# Surrogate-model predictions for materials that may not exist (not simulated directly)

[ML-r2SCAN+rVV10] Ag2BaSiSe4 in I222, No. 23 (remark: without LO-TO splitting): highest zone-center phonon frequency = 410 cm⁻¹
[ML-r2SCAN meta-GGA] SnMgSr in Pnma, No. 62 (remark: without LO-TO splitting): highest zone-center phonon frequency = 230 cm⁻¹
[ML-r2SCAN meta-GGA] Cd3AsPdS5 in P63/mmc, No. 194 (remark: without LO-TO splitting): highest zone-center phonon frequency = 343 cm⁻¹
[ML-r2SCAN meta-GGA] Nb3GeC in Cmcm, No. 63 (remark: without LO-TO splitting): highest zone-center phonon frequency = 649 cm⁻¹
[ML-r2SCAN meta-GGA] MoSi in P-6m2 (remark: without LO-TO splitting): highest zone-center phonon frequency = 403 cm⁻¹
[ML-r2SCAN+U] iron oxyfluoride (FeOF) in Pmc21, No. 26 (remark: without LO-TO splitting): highest zone-center phonon frequency = 733 cm⁻¹
[ML-r2SCAN meta-GGA] In4C2SeS in R3 (remark: without LO-TO splitting): highest zone-center phonon frequency = 700 cm⁻¹
[ML-r2SCAN meta-GGA] Cs2In2Hf6O16 in P-1, No. 2 (remark: without LO-TO splitting): highest zone-center phonon frequency = 754 cm⁻¹
[ML-r2SCAN meta-GGA] RhCsTe2 in R-3m, No. 166 (remark: without LO-TO splitting): highest zone-center phonon frequency = 191 cm⁻¹
[ML-r2SCAN meta-GGA] Fe3Nb8MgC8 in P63/mmc, No. 194 (remark: without LO-TO splitting): highest zone-center phonon frequency = 721 cm⁻¹
[ML-r2SCAN+rVV10] C8HKN4O2 in P-1, No. 2 (remark: without LO-TO splitting): highest zone-center phonon frequency = 3126 cm⁻¹
[ML-r2SCAN meta-GGA] MnSe in P63mc (remark: without LO-TO splitting): highest zone-center phonon frequency = 225 cm⁻¹
[ML-r2SCAN meta-GGA] WTi in Cmmm, No. 65 (remark: without LO-TO splitting): highest zone-center phonon frequency = 275 cm⁻¹
[ML-r2SCAN meta-GGA] K4SrNp3O12 in Im-3m (remark: without LO-TO splitting): highest zone-center phonon frequency = 748 cm⁻¹
[ML-r2SCAN+U] AlCuCa2O4 in P4/mmm, No. 123 (remark: without LO-TO splitting): highest zone-center phonon frequency = 810 cm⁻¹
[ML-r2SCAN meta-GGA] AlNO4 in P-1 (remark: without LO-TO splitting): highest zone-center phonon frequency = 1506 cm⁻¹
[ML-HSE06+D3] Ce4Li3CsS8 in P-1, No. 2 (remark: without LO-TO splitting): highest zone-center phonon frequency = 392 cm⁻¹
[ML-r2SCAN meta-GGA] CuGeS2 in F222, No. 22 (remark: without LO-TO splitting): highest zone-center phonon frequency = 373 cm⁻¹
[ML-r2SCAN+U] ReCoEu2O6 in Fm-3m, No. 225 (remark: without LO-TO splitting): highest zone-center phonon frequency = 789 cm⁻¹
[ML-r2SCAN+U] CaBMnFeO6 in Pc, No. 7 (remark: without LO-TO splitting): highest zone-center phonon frequency = 1066 cm⁻¹
[ML-r2SCAN+rVV10] CdSmCsS3 in Cmcm, No. 63 (remark: without LO-TO splitting): highest zone-center phonon frequency = 313 cm⁻¹
[ML-r2SCAN meta-GGA] CsCl-type sodium fluoride (remark: without LO-TO splitting): highest zone-center phonon frequency = 169 cm⁻¹
[ML-r2SCAN meta-GGA] MgCdRu2Pt2O12 in P2/m (remark: without LO-TO splitting): highest zone-center phonon frequency = 728 cm⁻¹
[ML-r2SCAN+U] LiFe3S2O14H6 in R-3m, No. 166 (remark: without LO-TO splitting): highest zone-center phonon frequency = 3705 cm⁻¹
[ML-r2SCANh] neodymium(III) oxide (Nd2O3) in P31c, No. 159 (remark: without LO-TO splitting): highest zone-center phonon frequency = 534 cm⁻¹
[ML-r2SCAN0] Sr2Sn3O8 in Fd-3m (remark: without LO-TO splitting): highest zone-center phonon frequency = 676 cm⁻¹
[ML-r2SCAN meta-GGA] Mo2N in P-31m (remark: without LO-TO splitting): highest zone-center phonon frequency = 608 cm⁻¹
[ML-r2SCAN meta-GGA] Mg4V2WO12 in R-3 (remark: without LO-TO splitting): highest zone-center phonon frequency = 912 cm⁻¹
[ML-r2SCAN meta-GGA] AcOF in R-3m (remark: without LO-TO splitting): highest zone-center phonon frequency = 401 cm⁻¹
[ML-r2SCAN meta-GGA] ZrScLaBaO6 in C2/m, No. 12 (remark: without LO-TO splitting): highest zone-center phonon frequency = 756 cm⁻¹
[ML-r2SCANh] Zr9Sr3Te7Se3S17 in Pnma, No. 62 (remark: without LO-TO splitting): highest zone-center phonon frequency = 425 cm⁻¹
[ML-r2SCAN meta-GGA] AgMg3C4O12 in C2, No. 5 (remark: without LO-TO splitting): highest zone-center phonon frequency = 1527 cm⁻¹